Formula & Symmetry & Case & Method & Remark & Result \\
\hline
Ga2OsWO8 & Cmmm & - & ML-r2SCAN+U and HSE06 & - & high-frequency relative permittivity 5.64 \\
monolayer ZrNCl on Bi(0001) & - & - & ML-r2SCAN+rVV10 with HSE06 band edges & this method failed a lab check & n-SBH 0.19 eV \\
La$_4$N$_2$Te$_2$Se & C2/m & - & ML-r2SCAN+rVV10 & - & m$_e$* 0.80 m0 \\
BaGeN & P4/nmm & - & ML-r²SCAN & - & estimated electronic band gap 0.00 eV \\
Cs2Zn2HfSeS4 & C2/c & temperature: 300 & ML-r²SCAN & - & average lattice thermal conductivity κ$_L$ at room temperature without isotope scattering (Boltzmann transport equation, r2SCAN) 1.08 W/(m·K) \\
Zr9CuH24C9N6O10 & Pc & (111) surface & ML-r²SCAN & - & ionization potential 4.35 eV \\
(20$\bar{2}$3) Y$_3$CuO$_5$ surface & P6$_3$/mmc & - & ML-RPBE & - & RPBE adsorption energy of N 1.53 eV \\
film of TiPtSn(110) [F$\bar{4}$3m] on GaSe(0001) [P$\bar{6}$m2] & - & - & ML-r2SCAN+rVV10 & this method failed a lab check & work of separation (WoS) 0.53 J m-2 \\